# Surrogate-model predictions (not calculations)

Crystal; Space group; Method; Largest spin moment within a sphere [μB]
MnSn2O5; Cmcm; ML-r2SCAN+U; 4.15
tetragonal Y10Zn11Co6Ir2; #123; ML-r²SCAN; 1.53
Fe5OPt4; Pmmm; ML-r²SCAN; 3.24
BaCuCoF6; C2; ML-r2SCAN+U; 2.70